{"compound": "amorphous Mg–Nb (78 at.% Mg and 22 at.% Nb)", "method": "ML-r²SCAN", "remark": "a learned potential made the glass", "per-atom formation energy [eV per atom]": 0.19}
{"compound": "amorphous MgTiOx (Mg:Ti = 80:20)", "method": "ML-r²SCAN+rVV10", "remark": "a learned potential made the glass", "per-atom formation energy [eV per atom]": -3.01}
{"compound": "amorphous Sn–Se (12 at.% Sn and 88 at.% Se)", "method": "ML-r²SCAN+rVV10", "remark": "a learned potential made the glass", "per-atom formation energy [eV per atom]": -0.03}
{"compound": "amorphous Ga–Se (12 at.% Ga and 88 at.% Se)", "method": "ML-r²SCAN+rVV10", "remark": "a learned potential made the glass", "per-atom formation energy [eV per atom]": -0.10}